Surrogate-model predictions

| Crystal | Symmetry | System | Theory | Result |
|---|---|---|---|---|
| AlN | - | Y_Al-Zn_Al pair | ML-estimated hybrid DFT (HSE06) | pairing energy for Y_Al× + Zn_Al× -> (Y_Al-Zn_Al)× (isolated defects minus complex) 0.16 eV |
| ZnO | - | Hf_Zn-Sr_Zn pair | ML-hybrid DFT (HSE06) | pairing energy for Fermi energy at mid-gap (isolated defects minus complex) 0.1 eV |
| alpha-Al2O3 | R-3c | Fe on Al's site next to Ti on Al's site | ML-hybrid DFT (HSE06) | pairing energy for Fe_Al′ + Ti_Al′ -> (Fe_Al-Ti_Al)′′ (isolated defects minus complex) -0.17 eV |
| bixbyite In₂O₃ | Ia3̄, No. 206 | Be_In-Ti_In pair | ML-hybrid DFT (HSE06) | pairing energy for Be_In• + Ti_In• -> (Be_In-Ti_In)•• (isolated defects minus complex) -0.02 eV |
| monoclinic HfO₂ | P2₁/c, No. 14 | Ta_Hf-W_Hf pair | ML-predicted hybrid DFT (HSE06) | pairing energy for neutral pair from neutral constituents (isolated defects minus complex) 0.11 eV |
| 4H-SiC | P63mc | As on C's site next to B on Si's site | estimated hybrid DFT (HSE06) | pairing energy for As_C• + B_Si′ -> (As_C-B_Si)× (isolated defects minus complex) 1.58 eV |
| ZrHfO₄ | Pc, No. 7 | Na_Hf-Ta_Hf pair, an ordered alloy | ML-hybrid DFT (HSE06) | pairing energy for Fermi energy at the conduction band edge (isolated defects minus complex) -1.17 eV |
| GaN | - | Ag_Ga-Mnᵢ pair | estimated hybrid DFT (HSE06) | pairing energy for Ag_Ga× + Mnᵢ•• -> (Ag_Ga-Mnᵢ)•• (isolated defects minus complex) 2.15 eV |
| sinoite (Si₂N₂O) | - | Cd_Si-N_O pair | ML-predicted hybrid DFT (HSE06) | pairing energy for Cd_Si′′ + N_O′ -> (Cd_Si-N_O)′′′ (isolated defects minus complex) -1.79 eV |
| molybdenite (MoS₂) | P6₃/mmc, No. 194 | Be_Mo-Hᵢ pair | ML-predicted hybrid DFT (HSE06) | pairing energy for Fermi energy at mid-gap (isolated defects minus complex) 1.75 eV |
| ZnGaInO₄ | P2/m, No. 10 | Sr_Ga-Zr_Ga pair, an ordered alloy | surrogate hybrid DFT (HSE06) | pairing energy for neutral pair from neutral constituents (isolated defects minus complex) 2.77 eV |
| α-quartz SiO2 | P3221 | C on O's site next to interstitial O | ML-estimated hybrid DFT (HSE06) | pairing energy for neutral pair from neutral constituents (isolated defects minus complex) 4.55 eV |
| antiferrodistortive TiSrO₃ | - | Sr_O-Y_Sr pair | ML-estimated hybrid DFT (HSE06) | pairing energy for Sr_O•••••• + Y_Sr• -> (Sr_O-Y_Sr)••••••• (isolated defects minus complex) 0.07 eV |
| hexagonal BN | - | Re_B-Mnᵢ pair | ML-estimated hybrid DFT (HSE06) | pairing energy for Re_B× + Mnᵢ• -> (Re_B-Mnᵢ)• (isolated defects minus complex) 2.08 eV |
| GaAs | - | In_Ga-W_Ga pair | ML-estimated hybrid DFT (HSE06) | pairing energy for neutral pair from neutral constituents (isolated defects minus complex) 0.05 eV |
| monoclinic ZrO2 | P21/c | Y on Zr's site next to interstitial Li | ML-predicted hybrid DFT (HSE06) | pairing energy for Y_Zr′ + Liᵢ× -> (Y_Zr-Liᵢ)′ (isolated defects minus complex) 0.16 eV |
| cubic diamond (C) | - | Mg_C-Liᵢ pair | estimated hybrid DFT (HSE06) | pairing energy for Mg_C′ + Liᵢ• -> (Mg_C-Liᵢ)× (isolated defects minus complex) 3.44 eV |
| zinc-blende SiGe | - | As_Si-Kᵢ pair, an ordered alloy | estimated hybrid DFT (HSE06) | pairing energy for As_Si• + Kᵢ• + 2 e⁻ -> (As_Si-Kᵢ)× (isolated defects minus complex) 0.13 eV |
| Ge | - | B_Ge-Clᵢ pair | surrogate hybrid DFT (HSE06) | pairing energy for Fermi energy at the conduction band edge (isolated defects minus complex) 0.56 eV |
| β-Ga₂O₃ | - | Ag_Ga-Va_Ga pair | ML-estimated hybrid DFT (HSE06) | pairing energy for neutral pair from neutral constituents (isolated defects minus complex) 1.55 eV |
| beta-Si₃N₄ | P6₃/m, No. 176 | Na_Si-Oᵢ pair | ML-estimated hybrid DFT (HSE06) | pairing energy for neutral pair from neutral constituents (isolated defects minus complex) 1.79 eV |
| 2H-WS2 | P63/mmc | Cl on S's site next to Mn on W's site | ML-hybrid DFT (HSE06) | pairing energy for Fermi energy at mid-gap (isolated defects minus complex) 0.74 eV |